Within ML-r2SCAN, SrAgPt₂Al (I-4m2) is found to have a plasma frequency of 5.02 eV.

Sc₄Zr₅ (R-3m) was studied in ML-r2SCAN, from the Fermi surface, where its mean plasma frequency equals 2.68 eV.

NbMnSi (Pmma) was studied in ML-r2SCAN, where its plasma frequency equals 1.98 eV.

SrAg3Au9 (C2/m) was studied in ML-r2SCAN, where its plasma frequency equals 5.32 eV.

Sr₂Al₄Cu₃Si₄RuAu (P-4m2) was studied in ML-r2SCAN, where its plasma frequency equals 4.47 eV.

Within ML-r2SCAN, Ag₂Bi₅Ir₂ (C2/m) is found to have a plasma frequency of 3.28 eV.

Within ML-r2SCAN, Ce₃Rh₂Ge₂ (Pbcm) is found to have a plasma frequency of 1.15 eV.

Ti₂Nb₄Al₃Mo₁₁ (I4/mmm) was studied in ML-r2SCAN, where its plasma energy in r2SCAN equals 3.92 eV.

MgAg₆In (P4/mmm) was studied in ML-r2SCAN, where its plasma frequency equals 7.75 eV.

Within ML-r2SCAN+rVV10, LaIn₂Bi₃ (Cmmm) is found to have a plasma frequency of 4.73 eV.

Mg₂Al₆GaCu₁₅ (P6₃/mcm) was studied in ML-r2SCAN, where its plasma frequency equals 5.00 eV.

Cu3Au12In (P4/mmm) was studied in ML-r2SCAN, where its plasma frequency equals 7.30 eV.

La₅Ir₂Au (I4/mcm) was studied in ML-r2SCAN, where its plasma frequency equals 2.31 eV.

Within ML-r2SCAN, SrAg₂Ir (P6₃/mmc) is found to have a plasma frequency of 4.08 eV.

Al3CdSi4Ni15Pt5 (R-3m) was studied in ML-r2SCAN, where its plasma frequency equals 3.13 eV.

NaBi₂ (P4/nmm) was studied in ML-r2SCAN+rVV10, where its plasma frequency equals 6.74 eV.

Within ML-r2SCAN, La₂Y₃Zr₃SnAs₄ (Cmcm) is found to have a plasma energy in r2SCAN of 2.20 eV.

ScRuPtIn (F-43m) was studied in ML-r2SCAN, where its plasma frequency equals 2.39 eV.

Sr₂CuSn₆ (P-6) was studied in ML-r2SCAN, where its plasma frequency equals 4.55 eV.

SiV₂F₉ (C2) was studied in ML-r2SCAN+U, where its plasma frequency equals 0.40 eV.

Within ML-r2SCAN, SrCaMgZnCuAu (Cm) is found to have a plasma frequency of 4.29 eV.

Within ML-r2SCAN+U, Mg2Ni9O13 (C2/m) is found to have a plasma frequency of 1.31 eV.

CaWSnAl₅ (Imm2) was studied in ML-r2SCAN, where its plasma frequency equals 3.60 eV.

La₂PdZn₂ (P4/mbm) was studied in ML-r2SCAN, where its plasma frequency equals 3.42 eV.

Within ML-r2SCAN, TiNi₂Pt (P4/mmm) is found to have a plasma frequency of 2.56 eV.

Within ML-r2SCAN, PdAg₂Au₈ (P-31m) is found to have a plasma frequency of 7.34 eV.

YbSm₃P₄ (P31m) was studied in ML-r2SCAN, where its plasma frequency equals 1.61 eV.

Co₂Ga₂Sn (P-3m1) was studied in ML-r2SCAN, where its plasma frequency equals 4.05 eV.

Within ML-r2SCAN, YS₂Ga₃ (C2/m) is found to have a plasma frequency of 2.45 eV.

Within ML-r2SCAN+rVV10, La₆Ge₂AsS₃ (C2/m) is found to have a plasma frequency of 2.69 eV.

Nb12Co3Te (Pmmm) was studied in ML-r2SCAN, where its plasma frequency equals 2.07 eV.

Within ML-r2SCAN+rVV10, Sc₂Sn₁₂Te₃Se₄Br₃ (C2/m) is found to have a plasma frequency of 2.43 eV.